* a-SiO₂/a-HfO₂ (oxide layer: 75% Sc + 25% Lu): ML-r2SCAN (remark: a learned potential made the glass; this method failed a lab check; the HfO2 is largely crystalline) threshold-voltage change (ΔV_TH) -0.15 V
* a-SiO₂/a-HfO₂ (oxide layer: 50% La + 50% V): ML-r2SCAN (remark: a learned potential made the glass; this method failed a lab check; the HfO2 is largely crystalline) threshold-voltage change (ΔV_TH) -0.39 V
* amorphous SiO2/HfO2 with an oxide layer of 50% Ga and 50% Sc, at 10.9×10¹⁴ cations/cm²: ML-r2SCAN (remark: a learned potential made the glass; this method failed a lab check; the HfO2 is largely crystalline) threshold-voltage change (ΔV_TH) -0.03 V
* amorphous SiO₂/HfO₂ interface with 10.9×10¹⁴ cations per cm² (50% Ca, 50% Ta) added as an oxide layer: ML-r2SCAN (remark: a learned potential made the glass; this method failed a lab check; the HfO2 is largely crystalline) threshold-voltage change (ΔV_TH) -0.47 V